Surrogate-model predictions

Q: What does surrogate r²SCAN+rVV10 give for Fm-3m Co(111) on Fm-3m Ni(100)?
A: The interface separation energy is 4.37 J m⁻².